Surrogate-model predictions

Formula  Method  Remark  Ideal work of separation [J/m²]
Pb(001)/SnO2-terminated BaSnO3(001) interface  estimated r²SCAN+rVV10  this method failed a lab check: a work of adhesion's change between two substrates  0.98
Fm-3m Au(100) on I-4 Zr3Te(110)  estimated r²SCAN+rVV10  -  4.17
MoSi2(001) deposited on PtSe2(0001)  estimated r²SCAN+rVV10  -  0.92
6H SiC(0001)B on Imma Zn2SnO4(101) [spinel (111)]  estimated r²SCAN+rVV10  -  2.92
Ag(111) deposited on Ga2Te5(121)  estimated r²SCAN+rVV10  this method failed a lab check: work of separation  1.05
P-3m1 TiTe2(0001) on Pna21 ZnSiN2(100)  estimated r²SCAN+rVV10  this method failed a lab check: work of separation  0.5
P63/mmc Ti(10-11) on P-4m2 Si3Ge(210) [diamond structure (310)]  estimated r²SCAN+rVV10  this method failed a lab check: work of separation  3.69
Y3TaO7(010) deposited on GdTaO4(001)  estimated r²SCAN+rVV10  -  1.7
Fm-3m HfN(100) on I4/mmm VNi3(001)  estimated r²SCAN+rVV10  -  3.43
ZnIn2Te4(001) deposited on MgSiAs2(101)  estimated r²SCAN+rVV10  -  1.04
Cr(110)/B-terminated NbB2(0001) interface  estimated r²SCAN+rVV10  this method has passed no lab check, and failed one on pairs that react  4.87
Fe3Al2Si4(021) deposited on NbP(001)  estimated r²SCAN+rVV10  -  4.03
TmAu(110) deposited on rhombohedral Al2O3(01-12)  estimated r²SCAN+rVV10  this method failed a lab check: work of separation  1.9
PtIn2(111) deposited on Ge(111)  estimated r²SCAN+rVV10  this method failed a lab check: work of separation  1.66
Hf3Si2(110) deposited on Sn(100)  estimated r²SCAN+rVV10  -  3.23
YMg(110) deposited on ZnAl2Se4(100)  estimated r²SCAN+rVV10  this method failed a lab check: work of separation  1.45